compound, symmetry, system, theory, result
tetragonal Fe4Co3NiAs16, #123, -, ML-r2SCAN, size of the spin polarisation at Fermi level 1.5 %
orthorhombic Na2MgZn3Fe2Se8, #61, -, "ML-r2SCAN, of the electrons alone, at long wavelengths", refractive index 2.52
monoclinic Y2V2SiGe2O12, #15, temp. 300 K, ML-r2SCAN+U, lattice thermal conductivity (c) 4.1 W/(m K)
Na5Gd4Si4O16F, I-4, -, ML-r2SCAN, vibrational free energy (600 K) -49 meV/atom